According to ML-HSE06, Sr₂NbP₃ (space group Cmc2₁) has an electronic polarisability of 26.5 Å³ per formula unit. At the ML-HSE06 level, Ca2RhTaO6 (space group P21/c) shows an electronic polarisability of 16.1 Å³ per formula unit. According to ML-HSE06, Pb2SnFeO6 (space group P4mm) has an electronic polarisability of 21.1 Å³ per formula unit. According to ML-HSE06, Cs₉V₄Ge₂Rh₃O₁₈ (space group P1) has an electronic polarisability of 70 Å³ per formula unit. At the ML-r2SCAN level, lithium dysprosium tetraphosphate (LiDyP₄O₁₂) (space group C2/c) shows an electronic polarisability of 18.5 Å³ per formula unit. At the ML-HSE06 level, K₂BaMo₂O₈ (space group R-3m) shows an electronic polarisability of 19.9 Å³ per formula unit. At the ML-HSE06 level, BaY₆Ti₃B₆O₂₄F₂ (space group P3m1) shows an electronic polarisability of 48.1 Å³ per formula unit. According to ML-HSE06, RbLiGa₂Si₄O₁₂ (space group C2/m) has an electronic polarisability of 20.6 Å³ per formula unit. At the ML-r2SCAN level, KLaMgTeO₆ (space group I-4) shows an electronic polarisability of 14.2 Å³ per formula unit. At the ML-HSE06 level, SnGa₂P₂O₇ (space group R32) shows an electronic polarisability of 18.4 Å³ per formula unit. According to ML-r2SCAN, MgSi(BO₃)₂ (space group R-3) has an electronic polarisability of 7.6 Å³ per formula unit. At the ML-HSE06 level, KNaPtO₃ (space group C2/c) shows an electronic polarisability of 9.9 Å³ per formula unit. According to ML-r2SCAN+U and HSE06, MnI₂·2H₂O (space group C2/m) has an electronic polarisability of 16.4 Å³ per formula unit. At the ML-HSE06 level, Na₂Co₃Fe₃Se₆ (space group P3) shows an electronic polarisability of 44.5 Å³ per formula unit. According to ML-r2SCAN, lithium closo-decaborate (Li₂B₁₀H₁₀) (space group P6₄22) has an electronic polarisability of 14.7 Å³ per formula unit. According to ML-HSE06, LaGaWO₆ (space group P6₃/m) has an electronic polarisability of 14.6 Å³ per formula unit.